ML-HSE06 + SOC predicts that the interface of Ga0.8125Al0.1875As with In0.1875Al0.8125As0.4375P0.5625, pseudomorphic on Si0.25Ge0.75(001) (remark: this method failed a lab check) has a conduction band offset of In0.1875Al0.8125As0.4375P0.5625 with respect to Al0.1875Ga0.8125As of -0.15 eV.
ML-HSE06 + SOC predicts that the interface of GaP0.125As0.875 with aluminum arsenide, pseudomorphic on In0.0625Ga0.9375As(001) (remark: this method failed a lab check) has a conduction band offset of AlAs with respect to GaAs0.875P0.125 of 0.06 eV.